A fitted model's guesses for materials that may not exist (not calculations)

compound & symmetry & method & resistivity times mean free path along best axis [×10⁻¹⁶ Ω m²] \\
\hline
In$_{4}$Pt$_{5}$Rh & C2/m, no. 12 & ML-r2SCAN & 12.8 \\